Surrogate-model predictions

Formula, Functional, Remark, Result
AgScO2(0001) on a ScPO4(110) substrate, surrogate r2SCAN+rVV10, -, ideal work of separation (W_sep) 0.57 J/m2
Cu3Au(100) on a Ba2ZnBi2(010) substrate, surrogate r2SCAN+rVV10, this method failed a lab check: work of separation, ideal work of separation (W_sep) 1.41 J/m2
TaC(100) on a Tc(10-11) substrate, surrogate r2SCAN+rVV10, -, ideal work of separation (W_sep) 3.95 J/m2
PbCl2(100) on a GeS(100) substrate, surrogate r2SCAN+rVV10, -, ideal work of separation (W_sep) 0.22 J/m2
VB(001) on a NbBO4(100) substrate, surrogate r2SCAN+rVV10, this method failed a lab check: work of separation, ideal work of separation (W_sep) 2.22 J/m2
BaCu4S3(010) on a MgBr2(0001) substrate, surrogate r2SCAN+rVV10, -, ideal work of separation (W_sep) 0.31 J/m2
BaS3(101) on a CdAs2(100) substrate, surrogate r2SCAN+rVV10, -, ideal work of separation (W_sep) 0.8 J/m2
Zr(10-11) on a Ge(110) substrate, surrogate r2SCAN+rVV10, this method failed a lab check: work of separation, ideal work of separation (W_sep) 3.16 J/m2
Pd20Te7(11-20) on a SrHg(100) substrate, surrogate r2SCAN+rVV10, -, ideal work of separation (W_sep) 2.26 J/m2
KN3(001) on a PbS(100) substrate, surrogate r2SCAN+rVV10, -, ideal work of separation (W_sep) 0.33 J/m2
Ce2N2Se(01-11) on a TlBiS2(10-11) substrate, surrogate r2SCAN+rVV10, -, ideal work of separation (W_sep) 0.7 J/m2
VP(10-10) on a Cu2ZnGeTe4(100) substrate, surrogate r2SCAN+rVV10, this method failed a lab check: work of separation, ideal work of separation (W_sep) 1.23 J/m2
P-4m2 AlInP2(001) [zincblende (100)] on I4/mcm KN3(112), surrogate r2SCAN+rVV10, -, ideal work of separation (W_sep) 0.54 J/m2
TaN(11-20) [P-6m2] on a HoHg(111) substrate, surrogate r2SCAN+rVV10, -, ideal work of separation (W_sep) 3.09 J/m2
BaMoO3(100) on a Rb2PtS2(001) substrate, surrogate r2SCAN+rVV10, this method failed a lab check: work of separation, ideal work of separation (W_sep) 0.47 J/m2
Cmcm TiSi2(010) on Fm-3m Li3Sb(100), surrogate r2SCAN+rVV10, this method failed a lab check: work of separation, ideal work of separation (W_sep) 1.4 J/m2
YCo5(10-10) on a Pb(100) substrate, surrogate r2SCAN+rVV10, -, ideal work of separation (W_sep) 2.37 J/m2
MgAu(111) on a CdBr2(0001) [4H polytype] substrate, surrogate r2SCAN+rVV10, this method failed a lab check: work of separation, ideal work of separation (W_sep) 0.36 J/m2
P6422 TaSi2(0001) on R-3m MgB9N(0001), surrogate r2SCAN+rVV10, this method failed a lab check: work of separation, ideal work of separation (W_sep) 3.37 J/m2
Ti5Te4(110) on a TiSe(10-10) substrate, surrogate r2SCAN+rVV10, -, ideal work of separation (W_sep) 0.35 J/m2
Ni(111)/TiSi-terminated Ti5Si3(10−11) stack, surrogate r2SCAN+rVV10, "this method has passed no lab check, and failed one on pairs that react", separation work 4.01 J/m2
TlF(001) on a Mg3Sb2(0001) substrate, surrogate r2SCAN+rVV10, -, ideal work of separation (W_sep) 0.94 J/m2
P21/c ZrO2(11-1) on P42/mnm MgH2(101), surrogate r2SCAN+rVV10, -, ideal work of separation (W_sep) 1.33 J/m2
Ru2B3(10-11) on a TaRu(110) substrate, surrogate r2SCAN+rVV10, -, ideal work of separation (W_sep) 5.3 J/m2
Ir2Si(001) on a MgTiO3(01-12) substrate, surrogate r2SCAN+rVV10, this method failed a lab check: work of separation, ideal work of separation (W_sep) 1.33 J/m2
Co2MnGa(111) on a TiAl3(001) substrate, surrogate r2SCAN+rVV10, -, ideal work of separation (W_sep) 4.57 J/m2
K(100) on an Ag(111) substrate, surrogate r2SCAN+rVV10, -, ideal work of separation (W_sep) 0.88 J/m2
P4132 Ta3Al2C(100) on R-3m Y2C(10-14), surrogate r2SCAN+rVV10, -, ideal work of separation (W_sep) 2.96 J/m2
ZrSi2(001) on a SrMg2N2(10-11) substrate, surrogate r2SCAN+rVV10, this method failed a lab check: work of separation, ideal work of separation (W_sep) 1.68 J/m2
VB(010) on a Ni(100) substrate, surrogate r2SCAN+rVV10, -, ideal work of separation (W_sep) 5.57 J/m2
YNiSb(110) on an Al2TiO5(011) substrate, surrogate r2SCAN+rVV10, -, ideal work of separation (W_sep) 0.69 J/m2
I4/m Ti5Se4(100) on I-42d ZnSnP2(110), surrogate r2SCAN+rVV10, this method failed a lab check: work of separation, ideal work of separation (W_sep) 0.69 J/m2